Y4SnAs2Se (#10) by ML-r2SCAN+rVV10 → K_0 74 GPa
BaMg2Au (#63) by ML-r²SCAN → ΔE_f -0.48 eV/atom
ordered Zr0.5Ti2.5Mn2 (#123) by ML-r²SCAN → ΔE_f -0.06 eV/atom
K2SrP6F18 (#148) by ML-r²SCAN → ΔE_f -2.69 eV/atom
amorphous Sb83La17 oxide by ML-r²SCAN (remark: a learned potential made the glass) → estimated bandgap with tail states 2.61 eV
Be4AlAsSe4 (I-4) by ML-r²SCAN → CBM effective mass 0.40 m_0
C7H14ClNO6 (P-1), (001) surface, from the bulk band edges by ML-r²SCAN → E_vac − E_VBM 6.40 eV
HfSnO4 (P2/c), interstitial O, in the growth that favours it most by ML-r2SCAN with HSE06 band edges (remark: further charges may be stable) → formation energy ΔE_f with the Fermi level at the center of the bandgap 3.14 eV
GaSnSe (#166) by ML-r2SCAN+rVV10 → shear modulus 16.9 GPa
ordered Hf2.25Zr0.75Zn3N (#2) by ML-r²SCAN → room-temperature resistivity 93 uOhm cm
Be3Pt/HfO2 gate stack by ML-r²SCAN (remark: a learned potential made the glass; this method failed a lab check) → effective workfunction Φ_eff 3.65 eV
Zr2Cr3Si (#63), neutral vacancy on the Cr sublattice, chromium chemical potential at its upper limit by ML-r²SCAN → energy of formation 1.58 eV